Machine-learning estimates.

Formula; Space group; Case; Theory; Remark; Result
CaZn(110) slab; Pm-3m; -; an ML model of the study of adsorption in HSE06+D4 (starting from r2SCAN's structures); -; adsorption energy of HCOO by HSE06+D4 -3.35 eV
GdBiO3; R3c; interstitial Mg (Mg_i); an ML model of the study of a defect (r2SCAN, against HSE06's band edges); further charges may be stable; defect's formation energy in mid-gap, under the growth that favours it 2.78 eV
Li6Ca4Sn3Hg5Se18; P21/m; -; ML-r2SCAN+rVV10; -; formation energy -1.03 eV/atom
amorphous Hf70Sn30 oxide; -; -; ML-r2SCAN+rVV10; a learned potential made the glass; Young's modulus 142 GPa
Pb dissolved in Ru at 500 K; -; -; ML-r2SCAN; -; free energy of segregation to grain boundaries -1.02 eV
Y4MgIr; F-43m; (110) surface; ML-r2SCAN; -; surface energy 1.12 J/m2
Ca5PH2Br4ClF8; P21/c; -; ML-r2SCAN+rVV10; -; estimated band gap 4.31 eV
junction between Al0.0625Ga0.9375As0.4375P0.5625 and In0.375Al0.5Ga0.125P0.9375Sb0.0625 (substrate: GaAs0.8125Sb0.1875(001)); -; -; ML-HSE06 + SOC; this method failed a lab check; hole barrier from the first layer into the second 0.36 eV
CaMgTc2O8; P-3m1; -; ML-r2SCAN+rVV10; -; formation energy -2.14 eV/atom
AlN (000-1) covered by Y3Si5; -; -; ML-r2SCAN; -; interface energy 1.40 J/m²
HfSi (210) on top of GeAsSe (001); -; -; ML-r2SCAN+rVV10; this method failed a lab check; work of separation 0.81 J/m²
a-Zr0.47La0.37Si0.16O1.815; -; -; ML-r2SCAN; a learned potential made the glass; static dielectric constant 20.9